A fitted model's guesses.

crystal & symmetry & case & method & mean κ$_{lat}$ at 300 K with no phonon–isotope scattering (r2SCAN phonon BTE) [W/m-K] \\
\hline
LiAsN$_2$ & I$\bar{4}$2d, #122 & - & ML-r²SCAN & 43 \\
AlMg2Si4As & I-42m & temperature: 300 & ML-r²SCAN & 15 \\
Sc$_2$(SeO$_3$)$_3$ & P6$_3$/m, #176 & - & ML-r²SCAN & 1.3 \\
CuAl$_2$O$_4$ & I$\bar{4}$2d, #122 & - & ML-r²SCAN & 10 \\